# ML estimates (not calculations)

With ML-r2SCAN, we obtain for the Ba₃SrAs₂O₉ (001) surface [C2/c, #15] an estimated surface band gap of 3.7 eV.

With ML-r2SCAN, we obtain for the (001) surface of SrZrV2O8 [C2/m] an estimated surface band gap of 3.4 eV.